Machine-learning estimates, not calculations

When Sn substituting Ca and migrating via a Ca vacancy [-2] in fluorite CaF2 is calculated with ML-HSE06, the rate-limiting migration barrier is 1.99 eV. When the Zr_Ga-V_Ga pair with charge -2 in GaSb (zinc-blende) is calculated with ML-r2SCAN, the hopping barrier for long-range diffusion is 1.96 eV.